{"formula": "SrN2Cl2", "sg": "Iba2", "xc": "ML-r2SCAN+rVV10", "effective mass of electrons [mₑ]": 1.6}
{"formula": "Ta2WC2", "sg": "P4/nmm", "xc": "ML-DFT (PBEsol)", "intrinsic resistivity at 300 K [μΩ-cm]": 14}
{"formula": "rhombohedral AgB₂NO₆", "sg": "No. 160", "case": "300 K", "xc": "ML-r2SCAN meta-GGA", "isotopically pure lattice thermal conductivity [W/mK]": 1.5}
{"formula": "triclinic Cr₃V₃ScNa₆K₃O₂₁", "sg": "No. 2", "xc": "ML-r2SCAN+U+rVV10", "predicted E_gap [eV]": 0.6}
{"formula": "monoclinic Ga₄Pr₂₁Ce₃Sb₄", "sg": "No. 5", "xc": "ML-r2SCAN meta-GGA", "shear modulus [GPa]": 24}
{"formula": "Rh(111) contact to 1L PtSe₂", "xc": "ML-r2SCAN+rVV10 with HSE06 band edges", "remark": "this method failed a lab check", "electron barrier height [eV]": 1.2}
{"formula": "P63/mmc Ti3Al(10-10) on I4/mmm Pr2O2Te(101)", "xc": "ML-r2SCAN+rVV10 with HSE06 band edges", "remark": "this method failed a lab check; 4f levels left out", "electron barrier height [eV]": 0.4}
{"formula": "amorphous Nb₂₃.₈Si₅.₆O₇₀.₆", "xc": "ML-r2SCAN+rVV10", "remark": "a learned potential made the glass", "Young's modulus of elasticity [GPa]": 62}
{"formula": "orthorhombic CaZnO₂", "sg": "No. 33", "xc": "ML-r2SCAN+U", "predicted E_gap [eV]": 2.7}
{"formula": "Te-Si-Sb glass (17 at.% Si and 15 at.% Sb, balance Te)", "xc": "an ML model of a learned potential", "ρ_mass [g/cm3]": 5.1}
{"formula": "monoclinic PtNiLa₂O₆(001) slab", "sg": "No. 12", "xc": "ML-r2SCAN+U", "surface energy [J m-2]": 1.5}
{"formula": "tetragonal Mn₉Si₂Au", "sg": "No. 139", "xc": "ML-r2SCAN meta-GGA", "plasma frequency ω_p [eV]": 2.8}
{"formula": "SiGe with an a-Y₀.₆Al₀.₄O₁.₅ overlayer", "xc": "ML-r2SCAN with hybrid band edges", "remark": "a learned potential made the glass; this method failed a lab check", "conduction-edge offset (insulator relative to the semiconductor) [eV]": 2.2}
{"formula": "trigonal AuReNb₆", "sg": "No. 156", "xc": "ML-r2SCAN meta-GGA", "bulk modulus B [GPa]": 208}
{"formula": "amorphous Al₂₅.₁Sr₁₄.₅Ta₃O₅₃.₅N₄", "xc": "ML-r2SCAN+rVV10", "remark": "a learned potential made the glass", "Young's modulus of elasticity [GPa]": 90}
{"formula": "amorphous As90Al10 oxide", "xc": "an ML model of a learned potential", "ρ_mass [g/cm3]": 3.4}
{"formula": "amorphous SiO₂/HfO₂ with a mixed-oxide dipole layer (75% Ac, 25% Sr)", "xc": "ML-r2SCAN meta-GGA", "remark": "a learned potential made the glass; this method failed a lab check; the HfO2 is largely crystalline", "ΔV_th [V]": -0.76}
{"formula": "Pt5Ga3 on InAlP2(110)", "xc": "ML-r2SCAN meta-GGA", "interfacial energy γ [J m-2]": 0.3}
{"formula": "interface between Pt(111) and antifluorite-type Li₂O(111)", "xc": "ML-r2SCAN+rVV10 with HSE06 band edges", "electron barrier height [eV]": 5.5}
{"formula": "Ta(100) on an AgYTe₂(100) substrate", "xc": "ML-r2SCAN+rVV10", "remark": "this method failed a lab check", "work of interfacial separation [J m-2]": 2.1}
{"formula": "orthorhombic Ti₂BiKO₆", "sg": "No. 28", "xc": "ML-r2SCAN meta-GGA", "bulk modulus B [GPa]": 69}
{"formula": "orthorhombic Ir₇Fe₁₀V₇(041) slab", "sg": "No. 65", "xc": "ML-RPBE", "ΔE_H (RPBE) [eV]": -0.7}
{"formula": "Cu2HgSiSe3S", "sg": "Cm", "case": "C on Si's site", "xc": "ML-HSE06 hybrid DFT", "remark": "further charges may be stable", "trap level E_t − E_v (+/0) [eV]": 0.2}
{"formula": "LuBiS3", "sg": "R3c", "xc": "ML-r2SCAN and r2SCAN+rVV10", "high-frequency relative permittivity": 8}
{"formula": "amorphous Zr₁₇.₇Sn₁₅.₇O₆₆.₇", "xc": "ML-r2SCAN+rVV10", "remark": "a learned potential made the glass", "Young's modulus of elasticity [GPa]": 132}
{"formula": "orthorhombic Co₃HfGd₂O₉", "sg": "No. 30", "xc": "ML-r2SCAN+U", "heat of formation [eV/atom]": -2.6}
{"formula": "Gd2Hf4Be3O14", "sg": "P21", "xc": "ML-HSE06, on the structure from r2SCAN+rVV10", "electronic contribution to the relative permittivity at the HSE06 level": 3.9}
{"formula": "a-HfSiO₄–CdMg interface, with 4.5 O/nm² at the interface", "xc": "ML-r2SCAN meta-GGA", "remark": "a learned potential made the glass", "W_sep (unrelaxed) [J m-2]": 2.4}
{"formula": "orthorhombic Y₂OSe₂", "sg": "No. 62", "xc": "ML-r2SCAN+rVV10", "shear modulus [GPa]": 35}
{"formula": "interface between Zn(0001) and matlockite-type LaOCl(001)", "xc": "ML-r2SCAN+rVV10", "remark": "this method failed a lab check", "work of separation (WoS) [J m-2]": 0.3}
{"formula": "SiO₂(001) (P4₁2₁2)/PrSF(001) heterojunction", "xc": "ML-r2SCAN+rVV10 with HSE06 band edges", "remark": "4f levels left out", "VBO (film − the substrate) [eV]": -2.1}
{"formula": "Mn4FeB5", "sg": "P2/m", "xc": "ML-r2SCAN meta-GGA", "plasma frequency ω_p [eV]": 2.9}